# Surrogate-model predictions for known or invented materials (not first-principles results)

Crystal	Symmetry	Case	Method	Remark	Result
Ga12Al6Si	R-3m	-	ML-r²SCAN	-	states at the Fermi level 0.358 per eV per atom
TiAl(101) on Y2Si2O7(111) (thortveitite structure)	-	-	ML-r2SCAN+rVV10	this method failed a lab check	contact angle 111 degrees
BiNi3O6	Pbcm	-	ML-r2SCAN+U	-	states at the Fermi level 0.140 per eV per atom
CaSiO3 (monocalcium silicate)	P-1	silicon self-interstitial (Si_i), growth conditions most conducive to defect formation	ML-r2SCAN with HSE06 band edges	further charges may be stable	formation energy with Fermi level at valence band top (charge +1) 0.61 eV
Rb2HgBr4	P2_1/c	-	ML-r2SCAN+rVV10 shifted to the HSE06 gap	-	birefringence at long wavelengths 0.036
Ag2FeBr4	I-42m	-	ML-r2SCAN+U+rVV10	-	isochoric specific heat at 298 K 0.291 J/(g K)
HoOCl (holmium oxide chloride)	Pmmn	-	ML-r2SCAN+rVV10	-	density 5.91 g/cm³
Bi3Sb2P2Se2I3	P3m1	-	ML-r²SCAN	-	cohesive energy 2.57 eV/atom